Estimates for ideal, clean interfaces

At the surrogate r²SCAN+rVV10 level, Pt (001) on a TiC (110) substrate (remark: this method has passed no lab check, and failed one on pairs that react) shows a work of separation of 4.94 J/m².

According to surrogate r²SCAN+rVV10, hexagonal Co (10-11)/orthorhombic YGe (010) has a work of separation of 3.06 J/m².

According to surrogate r²SCAN+rVV10, cubic FeRh (100)/trigonal CaZn2As2 (0001) (remark: this method failed a lab check: work of separation) has a work of separation of 2.2 J/m².

At the surrogate r²SCAN+rVV10 level, orthorhombic NiGe (001)/rock-salt NiO (100) (remark: this method failed a lab check: work of separation) shows a work of separation of 1.07 J/m².

According to surrogate r²SCAN+rVV10, Mg (0001) on a TiO2-terminated SrTiO3 (001) substrate (remark: this method failed a lab check: a work of adhesion's change between two substrates) has a work of separation of 1.3 J/m².

At the surrogate r²SCAN+rVV10 level, rhombohedral ZnSnF6 (11-20)/tetragonal ScPO4 (110) shows a work of separation of 1.04 J/m².

At the surrogate r²SCAN+rVV10 level, cubic BeSe (111)A/rhombohedral KYS2 (0001) shows a work of separation of 0.24 J/m².

According to surrogate r²SCAN+rVV10, tetragonal YSi2 (103)/tetragonal MnIr (110) has a work of separation of 3.83 J/m².

According to surrogate r²SCAN+rVV10, Zr(0001) on RuO2(110) (rutile structure) (remark: this method has passed no lab check, and failed one on pairs that react) has a work of separation of 6.33 J/m².

According to surrogate r²SCAN+rVV10, rhombohedral CuInO2 (01-12)/cubic HfPdSn (110) has a work of separation of 2.42 J/m².

According to surrogate r²SCAN+rVV10, tetragonal Hf3Si2 (110)/cubic Ge (111) (remark: this method failed a lab check: work of separation) has a work of separation of 3.13 J/m².

At the surrogate r²SCAN+rVV10 level, trigonal Ti6O (10-10)/hexagonal Nb3S4 (10-10) shows a work of separation of 3.03 J/m².

At the surrogate r²SCAN+rVV10 level, Cd (0001) on a W2B (101) substrate (remark: this method has passed no lab check, and failed one on pairs that react) shows a work of separation of 2.45 J/m².

At the surrogate r²SCAN+rVV10 level, Pm-3m ScPd3(110) on Fm-3m Cu(110) shows a work of separation of 3.3 J/m².

According to surrogate r²SCAN+rVV10, TiN (001) on a V2O5 (001) substrate (remark: this method failed a lab check: a work of adhesion's change between two substrates) has a work of separation of 1.27 J/m².

At the surrogate r²SCAN+rVV10 level, Pm-3m YPd3(111) on R-3 CaPtF6(01-12) (remark: this method failed a lab check: work of separation) shows a work of separation of 1.31 J/m².

According to surrogate r²SCAN+rVV10, orthorhombic Ca2Si (100)/tetragonal CaO2 (001) has a work of separation of 2.78 J/m².

At the surrogate r²SCAN+rVV10 level, tetragonal TiAl (001)/PuBr3-type DyCl3 (021) (remark: this method failed a lab check: work of separation) shows a work of separation of 1.38 J/m².

According to surrogate r²SCAN+rVV10, P63/mmc AuSn(10-11) on Pm-3m TiRu(100) has a work of separation of 3.7 J/m².

According to surrogate r²SCAN+rVV10, trigonal SrMg2Sb2 (0001)/cubic GaAs (100) has a work of separation of 0.88 J/m².

According to surrogate r²SCAN+rVV10, tetragonal YSi2 (103)/orthorhombic CsCuO (110) (remark: this method failed a lab check: work of separation) has a work of separation of 0.35 J/m².

According to surrogate r²SCAN+rVV10, cubic YH2 (111)/β-TeO3 (0001) (remark: this method failed a lab check: work of separation) has a work of separation of 6.32 J/m².

At the surrogate r²SCAN+rVV10 level, cubic YZn (110)/rhombohedral ZnTiO3 (0001) (remark: this method failed a lab check: work of separation) shows a work of separation of 2.47 J/m².

At the surrogate r²SCAN+rVV10 level, monoclinic MoO2 (10-1)/hexagonal WC (10-10) shows a work of separation of 1.76 J/m².

According to surrogate r²SCAN+rVV10, Pnma AlO2H(100) on Fm-3m PbS(100) has a work of separation of 0.43 J/m².

According to surrogate r²SCAN+rVV10, cubic CoGa (110)/hexagonal Pt2B (10-10) has a work of separation of 3.37 J/m².

According to surrogate r²SCAN+rVV10, hexagonal SrAg5 (0001)/tetragonal PrOBr (001) (remark: this method failed a lab check: work of separation) has a work of separation of 0.4 J/m².

At the surrogate r²SCAN+rVV10 level, orthorhombic Pd3Te2 (010)/tetragonal Nb5Se4 (110) shows a work of separation of 1.44 J/m².

At the surrogate r²SCAN+rVV10 level, Cmcm YSi(111) on P-3m1 Sm2O2S(0001) (remark: this method failed a lab check: work of separation) shows a work of separation of 1.39 J/m².

According to surrogate r²SCAN+rVV10, Zn (0001) on a MoO2 (−101) substrate (remark: this method has passed no lab check, and failed one on pairs that react) has a work of separation of 0.77 J/m².

At the surrogate r²SCAN+rVV10 level, R-3m Ti5Al2C3(0001) on P6/mmm LaZn5(10-10) shows a work of separation of 3.27 J/m².

At the surrogate r²SCAN+rVV10 level, cubic Sc3InN (111)/cubic RbCl (100) (remark: this method failed a lab check: work of separation) shows a work of separation of 0.72 J/m².